HfZn2 (P6/mmm), (11-22) surface by ML-r²SCAN+rVV10 -> surface energy 1.99 J/m²
monoclinic Pt16MoV3 (No. 6) by ML-r2SCAN -> enthalpy of formation -0.39 eV/atom
rhombohedral CrRbS2 (No. 166), T = 300 K by ML-r²SCAN+rVV10 -> lattice thermal conductivity κl in the absence of isotopic disorder 8.5 W/m-K
α-Co2Si (001) contact to monoclinic XeF4 (100) by ML-r²SCAN+rVV10 with HSE06 band edges (remark: this method failed a lab check) -> electron barrier height 1.79 eV
LaRu2RhB2 (Cmmm), (010) surface by ML-r2SCAN -> workfunction 2.69 eV
hexagonal ZnCaO2 (No. 186) by ML-HSE06 -> predicted bandgap 3.62 eV
Ir3Zr/a-SiO2 stack by ML-r2SCAN (remark: a learned potential made the glass) -> unrelaxed work of adhesion 1.44 J/m²
AgCo2S4 (Fd-3m), (110) surface by an ML model of the study of adsorption in HSE06 (starting from r²SCAN's structures) -> HSE06 ΔE_ads(H) -0.57 eV
interface between Zn and AlGaAs2 (110) by ML-r2SCAN -> interface energy per unit area 0.70 J/m²
orthorhombic SnPdCa (No. 62), (100) surface plane by ML-r2SCAN -> workfunction 2.64 eV
orthorhombic ordered Al0.3In0.5Ga0.2As0.4P0.6 (No. 33), (100) surface plane, from the bulk band edges by ML-HSE06 -> IP 5.42 eV
junction between Ba0.5Pb0.5HfO3 and Ba0.5Sr0.5Zr0.75Sn0.25O3, strained to PrScO3 (001) by an ML model of a dielectric-dependent hybrid+SOC (remark: this method failed a lab check) -> CBO (Ba0.5Sr0.5Zr0.75Sn0.25O3 relative to Ba0.5Pb0.5HfO3) 0.98 eV
rhombohedral Cs3Ba21Ca8Ge6Au10 (No. 160), (11-26) surface plane by ML-r²SCAN+rVV10 -> surface energy 0.44 J/m²
Sn4H4ICl3O4 (P-1) by ML-r²SCAN+rVV10, averaged at 300 K -> direction-averaged hole mass 1.87 m₀
enargite-type Cu3PSe4 (110) on a hexagonal Re (0001) substrate by ML-r²SCAN+rVV10 (remark: this method failed a lab check) -> ideal work of separation 2.18 J/m²
orthorhombic TcTe2 (No. 58), (101) surface plane by ML-r2SCAN -> IP 4.74 eV
interface between HfNi2Si2 and GaAs (100) by ML-r²SCAN with HSE06 band edges (remark: this method failed a lab check) -> electron barrier height 0.71 eV
rhombohedral Ta2Ni2CaO8 (No. 148), (01-12) surface plane, from the bulk band edges by ML-r²SCAN+U -> IP 6.66 eV
orthorhombic RbO (001)/defect chalcopyrite ZnIn2Se4 (100) heterojunction by ML-r²SCAN+rVV10 with HSE06 band edges -> VBO (RbO relative to ZnIn2Se4) 1.02 eV
monoclinic SnCaBr4 (No. 15) by ML-r²SCAN+rVV10 -> electron effective mass 0.80 m₀
monoclinic WO8P2 (No. 12), H interstitial by ML-HSE06 (remark: further charges may be stable) -> (+1/0) CTL above the VBM 2.64 eV
Ba2YSbO6 (Fm-3m), (111) surface, from the bulk band edges by ML-HSE06 -> IP 3.80 eV
tetragonal Ga2Sr5Sb (No. 140) by ML-r2SCAN -> enthalpy of formation -0.66 eV/atom
bilayer TaCoTe2 by ML-r²SCAN+rVV10 (remark: this method failed a lab check) -> W_sep 0.372 J/m²
monoclinic Ca2Sb2S6 (No. 14), (010) surface plane, from the bulk band edges by ML-HSE06 -> IP 5.54 eV
orthorhombic PtIrMn2 (No. 65), (130) surface plane by ML-r2SCAN -> surface energy 2.29 J/m²
glassy Ni59Zr12Ge29 by ML-r2SCAN (remark: a learned potential made the glass) -> E_form -0.35 eV/atom
monoclinic C12H14CdN4O7S (No. 9) by ML-r²SCAN+rVV10 -> hole effective mass 11.2 m₀
Y3Hf/a-SiO2 stack by ML-r2SCAN (remark: a learned potential made the glass; this method failed a lab check) -> effective work function (EWF) 3.22 eV
triclinic SnZr4Ru6O21 (No. 2) by ML-HSE06 -> predicted bandgap 1.09 eV
(Ti,Yb)Ox-inserted amorphous SiO2/HfO2 (inserted cations: 50% Ti, 50% Yb) by ML-r2SCAN (remark: a learned potential made the glass; this method failed a lab check; the HfO2 is largely crystalline) -> Vth change -0.084 V
ZnGa2SiAs4 (I-42m), Li on Zn's site, in the growth that favours it most by ML-r²SCAN with HSE06 band edges (remark: further charges may be stable) -> formation energy for EF in the middle of the band gap 0.11 eV